Estimates for ideal, clean interfaces

With ML-r2SCAN+rVV10, we obtain for the cubic Li₂S (110)/tetragonal PrOCl (001) interface a W_sep of 0.3 J/m². With ML-r2SCAN+rVV10, we obtain for Cmcm Hf3AlN(001) on P42/mnm MgH2(110) (remark: this method failed a lab check: work of separation) a W_sep of 2 J/m². With ML-r2SCAN+rVV10, we obtain for the fcc Cu (100)/face-centered cubic Pt (111) interface a W_sep of 4.3 J/m². Calculations on the orthorhombic MoP₂ (010)/trigonal Pr₂O₂S (011̄1) interface with ML-r2SCAN+rVV10 (remark: this method failed a lab check: work of separation) yield a W_sep of 0.7 J/m². Calculations on the orthorhombic Pd₂B (110)/full-Heusler Co₂FeAl (111) interface with ML-r2SCAN+rVV10 yield a W_sep of 3.6 J/m². With ML-r2SCAN+rVV10, we obtain for the hexagonal Mg (0001)/bcc Cs (110) interface a W_sep of 0.5 J/m². Calculations on Sn(100) on TiB(210) (FeB structure) with ML-r2SCAN+rVV10 (remark: this method has passed no lab check, and failed one on pairs that react) yield a W_sep of 2.4 J/m². Calculations on the monoclinic Ga₂Se₃ (010)/tetragonal CuGaS₂ (110) interface with ML-r2SCAN+rVV10 yield a W_sep of 1.3 J/m². Calculations on Pa-3 PdAs2(111) on P63/mmc Ta4AlC3(0001) with ML-r2SCAN+rVV10 yield a W_sep of 3.6 J/m². With ML-r2SCAN+rVV10, we obtain for the cubic TiN (100)/orthorhombic SrGd₂O₄ (100) interface (remark: this method failed a lab check: work of separation) a W_sep of 0.7 J/m². Calculations on the tetragonal LaOF (001)/tetragonal SmSF (001) interface with ML-r2SCAN+rVV10 yield a W_sep of 1.5 J/m². Calculations on the wolframite-type ZnWO₄ (010)/half-Heusler NdPdBi (110) interface with ML-r2SCAN+rVV10 yield a W_sep of 1.1 J/m².